Learned estimates of DFT results for materials that may not exist.

## CaAlGe (space group P4/nmm)
ML-DFT-r2SCAN results
E$_f$: -0.49 eV/atom

## CdCl$_2$(0001) grown on ScGe(010)
ML-r2SCAN+rVV10 results
remark: this method failed a lab check
ideal work of separation (W$_{sep}$): 0.74 J m-2

## amorphous Te83Zn13Ge4 oxide
ML-DFT-r2SCAN results
remark: a learned potential made the glass
dielectric constant κ (static): 20.6

## Zn(0001) deposited on Sr-terminated orthorhombic perovskite-type SrZrO$_3$(101)
ML-r2SCAN+rVV10 results
remark: this method failed a lab check
separation work: 0.88 J m-2

## Mg$_5$GeP$_2$O$_4$ (space group P$\bar{4}$m2, tetragonal), (100) face
ML-DFT-r2SCAN results
surface energy: 0.98 J m-2

## TiIr$_3$ deposited on Si(111)
ML-r2SCAN with HSE06 band edges results
remark: this method failed a lab check
n-SBH: 0.62 eV

## GaN/Zn$_{0.6}$Al$_{0.4}$O$_{0.73}$N$_{0.31}$ interface
ML-r2SCAN with hybrid band edges results
remark: a learned potential made the glass; this method failed a lab check
CBO (Zn$_{0.6}$Al$_{0.4}$O$_{0.73}$N$_{0.31}$ − GaN): 0.34 eV

## Bi(0001) on TaN-ended Ta2N(−12−11) (ε-Fe2N structure)
ML-r2SCAN+rVV10 results
remark: this method failed a lab check
separation work: 1.52 J m-2

## In$_{0.9375}$Ga$_{0.0625}$As$_{0.25}$P$_{0.75}$–In$_{0.25}$Al$_{0.5625}$Ga$_{0.1875}$As heterointerface, coherently strained to (001)-oriented InP
ML-HSE06 with spin–orbit coupling results
remark: this method failed a lab check
VBO (In$_{0.9375}$Ga$_{0.0625}$As$_{0.25}$P$_{0.75}$ − In$_{0.25}$Al$_{0.5625}$Ga$_{0.1875}$As): -0.08 eV

## amorphous (Hf$_{0.64}$Si$_{0.29}$Zr$_{0.07}$)O$_2$
ML-DFT-r2SCAN results
remark: a learned potential made the glass
dielectric constant κ (static): 13.5

## Ir$_3$Ga (space group Imm2, orthorhombic)
ML-r2SCAN, quasi-harmonic to first order results
mean linear thermal expansion coefficient at 300 K from r2SCAN: 7.9 10⁻⁶/K

## Ba6PdSc5 (space group Cmmm)
ML-DFT-r2SCAN results
estimated energy band gap: 0.00 eV

## Pt$_3$Te$_4$(0001) deposited on Ga$_7$Te$_{10}$(01$\bar{1}$2)
ML-r2SCAN+rVV10 with HSE06 band edges results
remark: this method failed a lab check
n-SBH: 0.97 eV

## Ru$_2$Si deposited on AlN(0001)
ML-r2SCAN with HSE06 band edges results
remark: this method failed a lab check
n-SBH: 2.56 eV

## MgZnAs$_4$ (space group F222, orthorhombic), (011) face, from the bulk band edges
ML-DFT-r2SCAN results
IP: 4.95 eV

## I-42d AgGaTe2(101) on I41/a CaWO4(001)
ML-r2SCAN+rVV10 with HSE06 band edges results
VBO (AgGaTe$_2$ − CaWO$_4$): 3.78 eV